Crystal; Theory; Remark; Separation work [J m⁻²]
bilayer NbTe2I2; ML-r2SCAN+rVV10; this method failed a lab check; 0.238